Surrogate-model predictions for possibly hypothetical materials (not simulated directly):

Task: estimate the ML-r²SCAN+U result for trigonal barium iridium vanadium fluoride BaIrVF6 in P-31c, #163 (T/K = 300).
Answer: median heat-carrier MFP 13.4 nm

Task: estimate the ML-r²SCAN+rVV10 result for VAu2GeTe4 in F-43m.
Answer: S-wave velocity V_S 1.50 km s⁻¹